Surrogate-model predictions

Si2N2O (Cmc21), Te migration by the interstitial mechanism, orthorhombic, charge -2
functional: ML-HSE06
activation energy for migration: 1.01 eV

zinc-blende GaAs, As atom occupying a Ga site paired with Sb substituting for Ga
functional: estimated HSE06
binding energy associated with As_Ga(0) + Sb_Ga(+2) + e⁻ → As_Ga–Sb_Ga(+1): 0.3 eV